Estimated by a model fitted to DFT

When ZrSiO₄ (110) (I4₁/amd) covered by CuSe₂ (101) (Pnnm) is calculated with ML-r²SCAN+rVV10 (remark: this method failed a lab check: work of separation), the separation work is 0.3 J/m2.
When YScO₃ (100) (Pnma) covered by SrTa₂O₆ (001) (Pnma) is calculated with ML-r²SCAN+rVV10, the separation work is 1.7 J/m2.
We ran ML-r²SCAN+rVV10 on AlP (110) (F4̄3m) covered by CoSi (110) (P2₁3) (remark: this method failed a lab check: work of separation) and found that its separation work is 1.5 J/m2.
We ran ML-r²SCAN+rVV10 on TaGe₂ (101̄1) (P6₂22) covered by Nb₃Pt (100) (Pm3̄n) and found that its separation work is 4.1 J/m2.